Q: What does an ML model of the study of adsorption in HSE06+D4 (starting from r²SCAN's structures) give for the (1 0 1) surface plane of MoB (space group I41/amd)?
A: The adsorption energy of H by HSE06+D4 is -0.79 eV.

Q: What does ML-RPBE give for the (1 0 0) surface plane of SrMgNiO4 (space group P4/mbm)?
A: The adsorption energy of COOH by RPBE is -0.89 eV.